# Output of a DFT surrogate

| crystal | space group | case | theory | result |
|---|---|---|---|---|
| Pd₂Y₇S₂ | Imm2, orthorhombic | - | ML-DFT-r2SCAN | average sound velocity 2.7 km s⁻¹ |
| Ag2BeGeSe4 | I-4 | neutral Ag vacancy | ML-DFT-r2SCAN | total magnetic moment difference (cell with one vacancy minus perfect cell) 0.00 μ_B |